ML-r²SCAN gives a-ZrO<sub>2</sub> covered by AlIn, with 2 O/nm² at the interface (remark: a learned potential made the glass; this method failed a lab check) an effective work function of 3.68 eV.
ML-r²SCAN predicts that Sn3Ni on amorphous ZrO2 with 7 O/nm² between them (remark: a learned potential made the glass; this method failed a lab check) has an effective work function of 4.78 eV.
ML-r²SCAN predicts that crystalline HfTi on amorphous HfO2 with 4.5 O/nm² between them (remark: a learned potential made the glass; this method failed a lab check) has an effective work function of 3.55 eV.
ML-r²SCAN predicts that largely disordered AlMg on amorphous Al2O3 (remark: a learned potential made the glass; this method failed a lab check) has an effective work function of 3.38 eV.
ML-r²SCAN predicts that crystalline ZrC on amorphous ZrO2 with 2 O/nm² between them (remark: a learned potential made the glass; this method failed a lab check) has an effective work function of 3.52 eV.
ML-r²SCAN predicts that a-ZrO<sub>2</sub> covered by Rh (remark: a learned potential made the glass; this method failed a lab check) has an effective work function of 4.76 eV.
ML-r²SCAN predicts that a-HfSiO<sub>4</sub> covered by Pd<sub>3</sub>W, with 2 O/nm² at the interface (remark: a learned potential made the glass; this method failed a lab check) has an effective work function of 5.02 eV.
ML-r²SCAN predicts that a-HfO<sub>2</sub> covered by crystalline MgTi, with 4.5 O/nm² at the interface (remark: a learned potential made the glass; this method failed a lab check) has an effective work function of 3.47 eV.
ML-r²SCAN predicts that Ta3Hf on amorphous HfSiO4 (remark: a learned potential made the glass; this method failed a lab check) has an effective work function of 4.02 eV.
ML-r²SCAN gives a-ZrO<sub>2</sub> covered by crystalline Pt<sub>3</sub>Ni, with 2 O/nm² at the interface (remark: a learned potential made the glass; this method failed a lab check) an effective work function of 5.43 eV.
ML-r²SCAN predicts that a-Al<sub>2</sub>O<sub>3</sub> covered by Be<sub>3</sub>Hf (remark: a learned potential made the glass; this method failed a lab check) has an effective work function of 3.72 eV.
ML-r²SCAN gives crystalline VC on amorphous Al2O3 (remark: a learned potential made the glass; this method failed a lab check) an effective work function of 4.43 eV.